formula	symmetry	functional	incompressibility [GPa]
Ti3Ni2Si2N3	I4/mmm	ML-DFT (PBEsol)	242
Cr2AgS4	P2/m	ML-r2SCAN meta-GGA	62